compound; symmetry; case; method; migration energy [eV]
orthorhombic Mg1 O6 Y4; #63; Y_i migration, ion charge: 2, path: the easiest; ML-r²SCAN on a learned potential's paths; 1.78